Values estimated by a neural network for known or invented materials (not simulated directly).

With ML-r2SCAN meta-GGA, we obtain for amorphous 30.6P2O5·18.7B2O3·35.8ZnO·14.9WO3 (remark: a learned potential made the glass) a low-frequency dielectric constant of 6.21. With ML-r2SCAN meta-GGA, we obtain for amorphous Ge30Si70 (remark: a learned potential made the glass) a low-frequency dielectric constant of 16.1. With ML-r2SCAN meta-GGA, we obtain for a-K28Sb19Te53 (remark: a learned potential made the glass) a low-frequency dielectric constant of 25.1. Calculations on a-Si0.8Sc0.13Al0.07O1.405N0.33 with ML-r2SCAN meta-GGA (remark: a learned potential made the glass) yield a low-frequency dielectric constant of 6.21. With ML-r2SCAN meta-GGA, we obtain for a-Si0.83B0.17O0.623N0.861 (remark: a learned potential made the glass) a low-frequency dielectric constant of 6.16. With ML-r2SCAN meta-GGA, we obtain for amorphous 41.8P2O5·58.2TiO2 (remark: a learned potential made the glass) a low-frequency dielectric constant of 11.0. With ML-r2SCAN meta-GGA, we obtain for amorphous 56SiO2·24BaO·20TiO2 (remark: a learned potential made the glass) a low-frequency dielectric constant of 9.2. With ML-r2SCAN meta-GGA, we obtain for amorphous Si69P26Y5 oxide (remark: a learned potential made the glass) a low-frequency dielectric constant of 4.40. With ML-r2SCAN meta-GGA, we obtain for amorphous 35GeO2·33SnO2·22ZnO·10ZrO2 (remark: a learned potential made the glass) a low-frequency dielectric constant of 12.8. With ML-r2SCAN meta-GGA, we obtain for amorphous Ga39Sn35Si26 oxide (remark: a learned potential made the glass) a low-frequency dielectric constant of 10.1. With ML-r2SCAN meta-GGA, we obtain for amorphous 68.4TeO2·25La2O3·6.6Al2O3 (remark: a learned potential made the glass) a low-frequency dielectric constant of 17.3. With ML-r2SCAN meta-GGA, we obtain for amorphous 69.3ZrO2·11.7Sc2O3·19GeO2 (remark: a learned potential made the glass) a low-frequency dielectric constant of 19.8. With ML-r2SCAN meta-GGA, we obtain for amorphous 50HfO2·39ZrO2·11TiO2 (remark: a learned potential made the glass) a low-frequency dielectric constant of 21.8. Calculations on a-Sn11Ge42S47 with ML-r2SCAN meta-GGA (remark: a learned potential made the glass) yield a low-frequency dielectric constant of 23.8. Calculations on a-Sb30Te12S58 with ML-r2SCAN meta-GGA (remark: a learned potential made the glass) yield a low-frequency dielectric constant of 22.1. With ML-r2SCAN meta-GGA, we obtain for amorphous Ge38Se22As40 (remark: a learned potential made the glass) a low-frequency dielectric constant of 19.0.